Source of all values: a machine-learned model estimating the named method's output, not calculations or measurements. Some random noise has been added.

Surrogate DFT-r2SCAN predicts the solute segregation energy (energy with the dopant at its preferred interface site less that with it in the semiconductor) for the Re/Si(111) interface with interstitial hydrogen (remark: an idealized interface) to be -1.1 eV.
[surrogate DFT-r2SCAN] The interfacial segregation energy (energy at the preferred interface site, taking the semiconductor interior as zero) for an interstitial nickel atom sitting between the Hf₅Si₃ film and the Ge(100) surface (remark: an idealized interface) is -1.7 eV.
Checked the surrogate DFT-r2SCAN bulk-to-interface transfer energy (dopant energy at the best interface site minus that in the semiconductor) for an extra chromium atom between lattice sites at the interface that Ge(111) forms with MoAl₅ (remark: an idealized interface) and got about -3.2 eV.
Surrogate DFT-r2SCAN predicts the dopant segregation energy for a single carbon interstitial at the interface of Ta on Ge(100) (remark: an idealized interface) to be -5.1 eV.
Question: For the B_i defect at the Si(110) face beneath a layer of IrSn₂ (remark: an idealized interface), what is the segregation energy (energy change on moving the dopant from inside the semiconductor to its most stable interface site) in surrogate DFT-r2SCAN? Answer: about -3.17 eV.
Question: For interstitial manganese placed at the Er₃Si₅ (AlB2 type with ordered vacancies)-on-Si(110) interface (remark: an idealized interface), what is the segregation energy (dopant energy at the best interface site minus that inside the semiconductor) in surrogate DFT-r2SCAN? Answer: about -2.5 eV.
For ErAs on SiGe(100) with a single zinc interstitial at the interface (remark: an idealized interface), the interface segregation energy (referenced to the dopant inside the semiconductor, negative if the best interface site attracts it) expected from surrogate DFT-r2SCAN is -3.6 eV.
For a substitutional antimony atom placed at the V₃Sn-on-Si(110) interface (remark: an idealized interface), the surrogate DFT-r2SCAN segregation energy (negative when the best interface site is more stable than a site inside the semiconductor) is -0.8 eV.
The predicted interface segregation energy for the Ti₅Si₃/Ge(100) interface with zinc on the Ge sublattice (remark: an idealized interface), using surrogate DFT-r2SCAN, is -1.0 eV.
The surrogate DFT-r2SCAN result for the segregation energy per dopant atom of interstitial zinc at the junction of CuAl and Si(100) (remark: an idealized interface) is -1.9 eV.
The interfacial dopant segregation energy that surrogate DFT-r2SCAN assigns to an interface between Lu₃Si₅ (AlB2 type with ordered vacancies) and Ge(110) containing the fluorine interstitial (remark: an idealized interface) is -1.2 eV.
In the surrogate DFT-r2SCAN description of substitutional antimony on the Ge site at the plane of contact between ZrSi and Ge(100) (remark: an idealized interface), the dopant segregation energy is about -1.2 eV.
The table lists the surrogate DFT-r2SCAN dopant segregation energy for the Zn_Ge substitutional defect at the plane of contact between AuCu and Ge(110) (remark: an idealized interface) as -1.2 eV.
